Calculated results with some random noise added

HfZrO4 (space group Pc), W at a site normally held by Hf next to the C-on-O substitution, an ordered alloy by approximate HSE06 (remark: some electrons of C_O–W_Hf(-4) may be the host's own) => transition level below conduction band (-2/-4) 0.56 eV
ZnTe (space group F-43m), 0 state of interstitially diffusing O, zinc-blende by approximate HSE06 => energy barrier for diffusion (excluding formation) (in all three dimensions) 1.25 eV
rutile SnO2, H_i defect as a nearest neighbour of a single Sn vacancy by approximate HSE06 (remark: v_Sn–H_i can rearrange into a lower defect; v_Sn(-4) may not be converged; v_Sn can rearrange into a lower defect) => energy gain upon v_Sn(-4) + H_i(+1) → v_Sn–H_i(-3) 3.48 eV
diamond, S in place of one C atom beside B at a C site by approximate HSE06 => binding energy of the +1 complex 3.58 eV
alpha-Al2O3 (space group R-3c), C_O substitution by approximate HSE06 => distance of the 0/-1 level below the conduction band 4.38 eV
ZrSiO4, interstitial S in charge state +2, zircon-type by approximate HSE06 => long-range migration barrier (along [0 0 1]) 1.67 eV
GaP (space group F-43m), substitutional B on the Ga sublattice diffusing with a Ga vacancy in charge state -3, zinc-blende by approximate r2SCAN (remark: The lowest form's or the saddle's largest moves, in the smaller cell and then in HSE06, add up to over 0.8 Å, so HSE06's value is less sure) => rate-limiting migration barrier (in all three dimensions) 2.86 eV
monoclinic Ga2O3, Hf_Ga substitutional defect as a nearest neighbour of Li at a site normally held by Ga by approximate HSE06 => pair binding energy (Hf_Ga(+1) + Li_Ga(-2) → Hf_Ga–Li_Ga(-1)) 1.41 eV
wurtzite AlN (space group P63mc), O_N-S_N pair by approximate HSE06 => pair binding energy for a Fermi level at the conduction band's bottom 0.96 eV
bulk hexagonal BN, C on the B sublattice immediately neighbouring substitutional C on the B site by approximate HSE06 => transition level above valence band (+1/0) 3.97 eV
4H-SiC, Sc on the Si sublattice immediately neighbouring the F interstitial by approximate HSE06 => transition level below conduction band (0/-2) 1.74 eV
GaSb, diffusing Mn interstitials, q = +1, zinc-blende, unpaired electrons: 4 by approximate r2SCAN => hopping barrier for long-range diffusion (in all three dimensions) 0.22 eV
monoclinic HfO2, nearest-neighbour pair of Ta on the Hf sublattice and an extra H atom between lattice sites by approximate HSE06 => defect-pair binding energy for Ta_Hf(+1) + H_i(-1) → Ta_Hf–H_i(0) 1.01 eV
cubic Y2O3 (space group Ia-3), vacancy left by a missing O atom immediately neighbouring the N-on-O substitution by approximate HSE06 (remark: N_O–v_O(+5) may not be converged) => binding energy (positive if they attract) (N_O(+3) + v_O(+2) → N_O–v_O(+5)) -1.55 eV
monoclinic ZrO2 (space group P21/c), substitutional Mg on the Zr site with H at an interstitial site as its nearest neighbour by approximate HSE06 => complex binding energy, Mg_Zr(-2) + H_i(+1) → Mg_Zr–H_i(-1) 1.01 eV
InGaZnO4 (space group P2/m), vanadium migration by the interstitial mechanism, ordered crystalline, charge +2, unpaired electrons: 3 by approximate r2SCAN (remark: In r2SCAN a form with the displaced host atom further from the guest, or the host further rearranged, lies up to 0.3 eV below the lowest compact form; At the lowest form or the saddle a carrier is only weakly bound, and spreads over much of the supercell) => migration barrier (along [0 1 0]) 0.86 eV